# Learned estimates of DFT results for possibly hypothetical materials

[ML-DD-RSH-CAM] AlSb (F-43m, #216), Y_Al defect (remark: further charges may be stable): ε(−1/0) − Ev = 1.80 eV
[ML-HSE06] Ca7Zr2PbSe3O9 (P1, #1), Va_Ca defect (remark: further charges may be stable): ε(−1/0) − Ev = 0.34 eV
[ML-r2SCAN with HSE06 band edges] NaZn4P3 (R-3m, #166), Va_Na defect (remark: further charges may be stable): ε(−1/0) − Ev = 0.00 eV
[ML-HSE06] PbCuPuS3 (P21/m, #11), Va_Pu defect (remark: further charges may be stable): ε(−1/0) − Ev = 0.14 eV